Estimates for ideal, clean interfaces

| compound | theory | remark | work of separation [J/m²] |
|---|---|---|---|
| tetragonal TiGa3 (112) grown on rhombohedral GeSb2Te4 (0001) | surrogate r2SCAN+rVV10 | this method failed a lab check: work of separation | 0.8 |
| Cu(111) on LaScO3(001) (orthorhombic perovskite structure) | surrogate r2SCAN+rVV10 | this method failed a lab check: a work of adhesion's change between two substrates | 1.2 |
| Pm-3m HfRu(111) on Pnma Ni2Ge(101) | surrogate r2SCAN+rVV10 | - | 4 |
| rhombohedral HgIn (10-14) grown on monoclinic Ni3Sn4 (20-1) | surrogate r2SCAN+rVV10 | - | 1.8 |
| rhombohedral NiCl2 (0001) grown on trigonal La2O3 (01-11) | surrogate r2SCAN+rVV10 | - | 0.4 |
| cubic Li2O (111) grown on trigonal CaMg2As2 (0001) | surrogate r2SCAN+rVV10 | - | 0.6 |
| orthorhombic TaNi3 (100) grown on trigonal TiS2 (0001) | surrogate r2SCAN+rVV10 | this method failed a lab check: work of separation | 2.1 |
| P4/mmm CuAu(101) on Im-3m Ta(110) | surrogate r2SCAN+rVV10 | - | 4 |
| tetragonal Nb5Si3 (110) grown on cubic Co (100) | surrogate r2SCAN+rVV10 | - | 4.5 |
| hexagonal La (0001) grown on rhombohedral RbNdO2 (0001) | surrogate r2SCAN+rVV10 | this method failed a lab check: work of separation | 0.3 |
| Fe2P-structured Pd2Si (10−11) with a Fe (110) overlayer | surrogate r2SCAN+rVV10 | this method has passed no lab check, and failed one on pairs that react | 3.3 |
| tetragonal Sr2Nb5O9 (001) grown on trigonal CaMg2N2 (0001) | surrogate r2SCAN+rVV10 | this method failed a lab check: work of separation | 1.6 |